Machine-learning estimates, not calculations

ML-r2SCAN predicts that C(i) in charge state +2 in Al2O3 (C2/m) (θ-phase) has a migration energy of 1.2 eV.
ML-HSE06 gives interstitially diffusing N with charge -3 in AlAs (F-43m) (zinc-blende) a kinetic barrier to long-range diffusion of 1.59 eV.
surrogate r2SCAN predicts that Ag atom at an interstitial site [+1] in wurtzite GaN has an activation energy for migration of 0.8 eV.
ML-estimated r2SCAN gives interstitially diffusing N [-1] in zinc-blende GaP an activation energy for migration of 1.48 eV.
surrogate r2SCAN predicts that Pt migration by the interstitial mechanism in BN (F-43m) (zinc-blende, charge +2) has an energy barrier for diffusion (excluding formation) of 2.15 eV.
ML-r2SCAN predicts that Li_Ti + V_Ti complex in TiN (rock-salt) has a rate-limiting migration barrier of 2.99 eV.
estimated r2SCAN gives diffusing La interstitials in charge state +3 in rutile GeO2 a hopping barrier for long-range diffusion of 2.09 eV.
estimated r2SCAN gives the interstitial Mo atom [0] in InGaAs2 (P-4m2) (ordered zinc-blende) a migration barrier of 0.69 eV.
ML-estimated HSE06 predicts that interstitially diffusing Hf in the +1 charge state in SiC (4H) has a rate-limiting migration barrier of 2.19 eV.
ML-predicted r2SCAN gives cobalt migration by the vacancy mechanism in TiSi2 (Fddd) (C54, on Si's site, paired with a vacancy of Si) an energy barrier for diffusion (excluding formation) of 1.16 eV.
surrogate r2SCAN gives interstitial P [+5] in zinc-blende CdTe an activation energy for migration of 1.69 eV.
ML-predicted r2SCAN predicts that migration of interstitial Ta in CaF2 (Fm-3m) (fluorite-type, charge +5) has an activation energy for migration of 3.51 eV.
estimated r2SCAN predicts that migration of interstitial Au in YOF (R-3m) (rhombohedral, charge +3) has an activation energy for migration of 1.65 eV.
ML-predicted HSE06 predicts that the I_O-V_O pair, q = +1 in ZnO (P63mc) (wurtzite) has a migration energy of 2.78 eV.
ML-estimated HSE06 gives migration of interstitial Sb in C (Fd-3m) (diamond-cubic, charge +1) an energy barrier for diffusion (excluding formation) of 5.65 eV.
estimated r2SCAN gives Be hopping via vacancies in ZrO2 (P42/nmc) (tetragonal, on Zr's site, paired with a vacancy of Zr, charge -6) a migration barrier of 2.32 eV.
ML-r2SCAN predicts that Hf migration by the vacancy mechanism in ZnTe (F-43m) (zinc-blende, on Zn's site, paired with a vacancy of Zn, charge 0) has an energy barrier for diffusion (excluding formation) of 1.5 eV.
estimated HSE06 gives P_int carrying total charge -1 in bixbyite Y2O3 a migration enthalpy of 1.43 eV.
estimated r2SCAN predicts that vacancy-mediated K diffusion in InP (F-43m) (zinc-blende, on In's site, paired with a vacancy of In, charge -5) has a migration barrier of 2.02 eV.
surrogate r2SCAN predicts that Be(i) in the +2 charge state in SnO (tetragonal) has a migration barrier of 0.78 eV.
ML-predicted HSE06 predicts that the Ta interstitial, q = +1 in GaAs (zinc-blende) has a migration enthalpy of 1.66 eV.
ML-r2SCAN predicts that K substituting B and migrating via a B vacancy carrying total charge +1 in zinc-blende BAs has an activation energy for migration of 3.56 eV.
ML-estimated r2SCAN predicts that Fe on interstitial sites, q = +2 in WSe2 (P63/mmc) (bulk 2H) has an activation energy for migration of 1.01 eV.
ML-estimated r2SCAN gives mobile interstitial C carrying total charge +2 in garnet Y3Al5O12 an energy barrier for diffusion (excluding formation) of 1.26 eV.
ML-predicted r2SCAN predicts that interstitial Al atoms with charge +1 in Cu2O (Pn-3m) (cuprite) has a diffusion barrier of 1 eV.
ML-HSE06 predicts that Si in interstitial configuration carrying total charge +2 in HfO2 (P21/c) (monoclinic) has an activation energy for migration of 2.65 eV.
surrogate HSE06 gives interstitial Cd atoms in charge state 0 in Si (diamond-cubic) a diffusion barrier of 0.93 eV.
estimated r2SCAN predicts that interstitial silver diffusion in HfZrO4 (Pc) (ordered ferroelectric, charge 0) has a diffusion barrier of 1.11 eV.
ML-predicted HSE06 predicts that the C_O-V_O pair carrying total charge +2 in BeO (P63mc) (wurtzite) has an energy barrier for diffusion (excluding formation) of 2.78 eV.
estimated r2SCAN gives the +1 state of the P interstitial in TiO2 (P42/mnm) (rutile) an energy barrier for diffusion (excluding formation) of 0.98 eV.
ML-predicted r2SCAN gives the Ge_Si–V_Si complex in fluorite-type NiSi2 an activation energy for migration of 1.57 eV.
ML-estimated r2SCAN gives interstitial C diffusion in In2O3 (Ia-3) (bixbyite, charge +4) a long-range migration barrier of 1.64 eV.